# Learned estimates of DFT results for possibly hypothetical materials (not calculations)

With ML-r2SCAN+rVV10 with HSE06 band edges, we obtain for C2/m In2Si2O7(010) on Immm CsS(101) a conduction band step from the substrate to the film of -0.16 eV.
Calculations on rhombohedral potassium lutetium sulfide (R-3m) with ML-DFT (r2SCAN) yield a ν of 0.225.